Calculated results with some random noise added

alpha-BeO, V_Be–Hᵢ center
functional: approximate HSE06
donor level (+1/0) above Ev: 1.31 eV

alpha-Al2O3 (R-3c), Hf on Al's site next to Hf on Al's site
functional: approximate HSE06
double donor level (+2/+1) above Ev: 4.95 eV

monoclinic ZrO₂ (P2₁/c, #14), C_O–Mg_Zr center
functional: approximate HSE06
remark: the host may rearrange around C_O–Mg_Zr(+6); C_O–Mg_Zr(+6) may not be converged
transition level (+6/+4) above Ev: 0.56 eV

zinc-blende GaSb, Be_Ga–V_Ga center
functional: approximate HSE06
remark: at or just beyond a band edge in HSE06
transition level (−3/−4) above Ev: 0.23 eV

cassiterite (SnO₂), Ga_Sn center
functional: approximate HSE06
acceptor level (0/−1) above Ev: 0.68 eV

cubic Y₂O₃ (Ia-3, #206), Si_Y–V_O center
functional: approximate HSE06
transition level (−1/−3) above Ev: 4.91 eV

MgO (Fm-3m), Na on Mg's site next to a vacancy of Mg
functional: approximate HSE06
donor level (+1/0) above Ev: 0.67 eV

wurtzite AlN (P63mc), Zr on Al's site next to a vacancy of Al
functional: approximate HSE06
remark: at or just beyond a band edge in HSE06
triple acceptor level (−2/−3) above Ev: 5.55 eV